NaZn2Al4 in Cmmm / ML-r2SCAN meta-GGA / room-temperature resistivity 10.1 uOhm cm
cubic Y2O3 in Ia-3, interstitial H atom (H(i)) / an ML model of the study of a defect (r2SCAN, against HSE06's band edges) (remark: further charges may be stable) / defect formation energy (DFE) with EF at the center of the band gap, under defect-favoring growth conditions 0.97 eV